# Properties predicted by machine learning for real and hypothetical materials (not simulated directly)

Q: What does ML-r2SCAN+rVV10 give for triclinic CaBr2·4H2O in No. 2?
A: The hole effective mass m_p* is 3.5 m_e.

Task: estimate the ML-HSE06 with spin-orbit coupling where it matters, averaged at 300 K, over all directions result for monoclinic Ag2CdGeS2Se2 in No. 7 (carriers: holes).
Answer: direction-averaged hole mass from HSE06 0.92 m_e

Task: estimate the ML-r2SCAN+rVV10 result for monoclinic CdH23C22I2N7 in No. 12.
Answer: hole effective mass m_p* 3.8 m_e

Q: What does ML-r2SCAN+rVV10 give for cubic As3CsO2Po2S6 in No. 227?
A: The hole effective mass m_p* is 1.29 m_e.